{"formula": "single-layer WSSe (S side down) supported on Co (0001)", "xc": "ML-r²SCAN+rVV10 with HSE06 band edges", "remark": "this method failed a lab check", "Schottky barrier Φ_n [eV]": 0.58}
{"formula": "ZrRu (110) on HfS2 (0001)", "xc": "ML-r²SCAN+rVV10", "remark": "this method failed a lab check", "work of separation [J/m2]": 1.76}
{"formula": "Ho2ZnSb4", "sg": "P-4m2", "xc": "ML-r²SCAN+rVV10", "bulk modulus [GPa]": 69}
{"formula": "glassy Ge25Si29S46 (at.%)", "xc": "ML-r²SCAN+rVV10", "remark": "a learned potential made the glass", "formation energy [eV atom⁻¹]": -0.30}